# Estimates from a network trained on simulations for known or invented materials

Br₂CTh₂ (space group R3̄m)
functional: ML-r2SCAN+rVV10
plasma frequency: 2.30 eV

Al₆Ba₂Co₂Nb₄SiZn (space group R3̄m)
functional: ML-r2SCAN meta-GGA
plasma frequency: 1.95 eV

Nb₂PdSc (space group F4̄3m)
functional: ML-r2SCAN meta-GGA
plasma frequency: 4.62 eV

Rh₂SiZr (space group Pnma)
functional: ML-r2SCAN meta-GGA
plasma frequency: 2.56 eV